A machine-learned model estimated all of the following values to approximate the stated functional; they are not calculations or measurements. Some random noise has been added.

Modelling monolayer MoTe2 with an extra Co atom on the monolayer sitting right next to one Na atom adsorbed on the sheet (remark: all defects neutral) with ML-estimated HSE06, one finds that the pair binding energy is about 1.5 eV.
The short answer is that the ML-estimated r2SCAN best-site segregation energy (interface minus semiconductor interior) for interstitial vanadium at the interface of La5Si3 (relaxed from COD 1531377) on Si(001) (remark: an idealized interface) is -1.9 eV.
We report the ML-estimated HSE06 binding energy (separated minus paired, all defects neutral) for an interstitial Cr atom as a nearest neighbour of Sb occupying one O site in quartz-type GeO2 as 2.85 eV.
ML-estimated HSE06 puts the neutral complex binding energy for substitutional C on the Si site paired with the Ni-on-Si substitution at nearest-neighbour distance in SiGe, ordered as zinc blende (the real alloy is random) at 0.30 eV.
Within ML-estimated r2SCAN, the interfacial work of separation (both surfaces relaxed, impurity retained by the one that binds it more strongly) for the Pt(001)/Li2O(110) (antifluorite structure) interface after the addition of 4.5 atoms/nm² of N (remark: not checked against measurements) comes to about 0.6 J/m2.
For the interfacial segregation energy for Be on the Si sublattice at the interface of SiGe(001) with an overlayer of Sb (arsenic type) (remark: an idealized interface), the ML-estimated r2SCAN value is about -1.7 eV.
ML-estimated r2SCAN | one As atom in place of a host Ge atom at the junction of Hf3Si2 and Ge(111) (remark: an idealized interface) | best-site segregation energy (interface minus semiconductor interior) | about -1.4 eV
Within ML-estimated r2SCAN, the work of adhesion (energy per area to part the interface into relaxed surfaces, leaving the impurity where the energy is lower) for rhenium trioxide-type ReO3(110) covered first with an amount of H equivalent to 0.81 ML and then with Ir(001) (remark: not checked against measurements) comes to 0.07 J/m².
When the first-neighbour pair formed by an interstitial Ta atom and interstitial Ti in GaAs (F-43m) is treated with ML-estimated HSE06, the pair binding strength (energy by which the neutral pair lies below its separate neutral constituents) is 1.27 eV.
The ML-estimated HSE06 functional places the binding energy (cost of moving the two defects far apart, all species neutral) for quartz-type GeO2 containing Ni at a site normally held by Ge and a single W interstitial as nearest neighbours at 6.9 eV.
We consider the Te-on-Si substitution at the interface that SiGe(001) forms with Sr (remark: an idealized interface), for which the ML-estimated r2SCAN segregation energy per dopant atom is about -5.2 eV.
Using ML-estimated r2SCAN, we find that the segregation energy (final minus initial energy as the dopant leaves the semiconductor interior for the best interface site) for one Al atom in an interstitial position placed at the amorphous Y2O3-on-SiGe(001) interface (remark: an idealized interface; a learned potential made the glass) is -3.5 eV.
When Ge (Fd-3m) containing the Ag_i defect attached to a vacancy with three Zn on neighbouring lattice sites is treated with ML-estimated HSE06, the attachment energy (one extra neutral interstitial joining a neutral cluster, positive if bound) is about 3.2 eV.
Estimated film-substrate work of separation (including relaxation, with the impurity remaining on the surface where it is more stable) for the Sn(100)-on-lithium niobate-type LiNbO3(11-20) interface carrying C impurities at 3.3e14 cm⁻² (remark: this method failed a lab check: a work of adhesion's change between two substrates) (ML-estimated r2SCAN+rVV10): 0.6 J/m2.
ML-estimated r2SCAN predicts the interfacial dopant segregation energy for a substitutional N atom located at the Si(110)/Nb3Ga2 (relaxed from COD 1523839) boundary (remark: an idealized interface) to be about -2.0 eV.
With the ML-estimated HSE06 functional, the pairwise binding energy for Pd on the Ge sublattice and an extra Zn atom between lattice sites in adjacent positions in the Ge (Fd-3m) lattice (remark: all defects neutral) works out to 2.4 eV.
ML-estimated r2SCAN | an extra Nb atom between lattice sites in the interfacial region of V3Si/SiGe(001) (remark: an idealized interface) | best-site segregation energy | -2.37 eV
Entry for Ta occupying one Be site paired with the Cu-on-Be substitution at nearest-neighbour distance in wurtzite BeO: ML-estimated HSE06 neutral-pair binding energy = 7.01 eV.
